# A fitted model's guesses for materials that may not exist

crystal  space group  method  square root of the mean-square Fermi velocity [×10⁵ m/s]
V<sub>4</sub>GeCo<sub>2</sub>  #63  ML-DFT (r2SCAN)  1.80
ordered Ca<sub>0.5</sub>Sr<sub>0.5</sub>Co<sub>2</sub>B<sub>2</sub>  #123  ML-DFT (r2SCAN)  3.55
TiPdIn<sub>2</sub>  #123  ML-DFT (r2SCAN)  4.66
LaPdCuIn  R3m  ML-DFT (r2SCAN)  5.26
Th<sub>2</sub>Ag  #140  ML-DFT (r2SCAN)  3.82
CaFe<sub>6</sub>Sn<sub>6</sub>  #63  ML-DFT (r2SCAN)  3.05
VCoGa<sub>2</sub>  #123  ML-DFT (r2SCAN)  3.77
Ba4Zn7Ag6Rh  P-1  ML-DFT (r2SCAN)  4.16
AgTe<sub>2</sub>  #164  ML-r²SCAN+rVV10  10.1
Ba<sub>3</sub>Ce<sub>3</sub>In<sub>4</sub>Ir<sub>2</sub>  #65  ML-DFT (r2SCAN)  2.32
Cu3O  P-31m  ML-DFT (r2SCAN)  3.43
Si<sub>6</sub>SnBi<sub>2</sub>  #189  ML-DFT (r2SCAN)  6.74
HfNb<sub>3</sub>Tl<sub>2</sub>S<sub>8</sub>  #11  ML-DFT (r2SCAN)  3.18
Ga2Mn2CoIrGe2  P-4m2  ML-DFT (r2SCAN)  3.66
Ni<sub>3</sub>Mo<sub>4</sub>Ir<sub>4</sub>PdRu<sub>4</sub>  #62  ML-DFT (r2SCAN)  3.02
PdBe  #194  ML-DFT (r2SCAN)  8.9